Estimated by a model fitted to DFT

## I4/m Ta4N5(100) on Fm-3m NaBr(110)
ML-r2SCAN+rVV10 results
remark: this method failed a lab check: work of separation
ideal work of separation: 0.69 J/m2

## cubic CuCl(100) deposited on cubic ThO₂(110)
ML-r2SCAN+rVV10 results
ideal work of separation: 1.05 J/m2

## monoclinic MoTe₂(001) deposited on rhombohedral B₆As(011̄2)
ML-r2SCAN+rVV10 results
remark: this method failed a lab check: work of separation
ideal work of separation: 0.67 J/m2

## tetragonal WB(001) deposited on cubic HoHg(100)
ML-r2SCAN+rVV10 results
ideal work of separation: 3.46 J/m2